Properties predicted by machine learning for known or invented materials (not simulated directly)

Task: estimate the ML-HSE06 + SOC result for the GaAs–GaAs0.0625P0.4375Sb0.5 heterointerface grown on Al0.3125Ga0.6875As0.75Sb0.25(001).
Answer: predicted bandgap of the second layer 1.25 eV

Task: estimate the ML-HSE06 + SOC result for GaP0.5625Sb0.4375/Al0.3125Ga0.6875As0.75Sb0.25 on AlAs0.875Sb0.125(110).
Answer: predicted bandgap of the second layer 1.33 eV

Q: What does ML-HSE06 + SOC give for the ZnxMg1−xSe (x = 0.4375)–In0.5625Ga0.4375As0.625Sb0.375 heterointerface grown on InP(001)?
A: The predicted bandgap of the second layer is 0.311 eV.

Task: estimate the ML-HSE06 + SOC result for the GaAs1−xSbx (x = 0.4375)–Al0.9375Ga0.0625As0.25P0.75 heterointerface grown on AlAs0.875P0.125(001).
Answer: predicted bandgap of the second layer 1.90 eV

Task: estimate the ML-HSE06 + SOC result for the AlAs–In0.4375Al0.0625Ga0.5As heterointerface grown on InP(001).
Answer: predicted bandgap of the second layer 0.76 eV

Task: estimate the ML-HSE06 + SOC result for the In0.125Ga0.875As0.6875Sb0.3125–Si0.28125Ge0.59375Sn0.125 heterointerface grown on GaAs(001).
Answer: predicted bandgap of the second layer 0.65 eV

Task: estimate the ML-HSE06 + SOC result for InAs/MgS0.4375Te0.5625 on InP(001).
Answer: predicted bandgap of the second layer 2.54 eV

Task: estimate the ML-HSE06 + SOC result for the In0.5Al0.125Ga0.375P–MgS1−xTex (x = 0.125) heterointerface grown on GaP(001).
Answer: predicted bandgap of the second layer 2.70 eV